Predictions of a model fitted to DFT for real and hypothetical materials (not simulated directly).

TbTiVN₄ [P4/nmm] by ML-r2SCAN => bulk modulus 195 GPa
ZrMoSn [Fddd], neutral Sn vacancy, in the tin-rich limit by ML-r2SCAN => defect formation energy 2.80 eV
BaIn₄Al [Pmma] by ML-r2SCAN => energy of formation -0.29 eV/atom
Ba₄As₂Se [Fd-3m], Se-on-Ba antisite defect by ML-r2SCAN+rVV10 with HSE06 band edges (remark: further charges may be stable) => transition level above valence band (+1/0) 0.48 eV
BSi4Te4Se4 [P1] by ML-r2SCAN => hole mass 1.98 m_e
CaSn₂F₆ [P-1], Li substituting for Sn by ML-r2SCAN+rVV10 with HSE06 band edges (remark: further charges may be stable) => transition level above valence band (0/-1) 1.34 eV
YMg2NbN4 [Pmn21], Nb on Mg's site, in the growth that favours it most by ML-r2SCAN with HSE06 band edges (remark: further charges may be stable) => formation energy with Fermi level in mid gap 1.23 eV
amorphous Si₀.₅₅Al₀.₄₅O₀.₉₈₂N₀.₅₂₉ by ML-r2SCAN+rVV10 (remark: a learned potential made the glass) => formation energy -2.33 eV/atom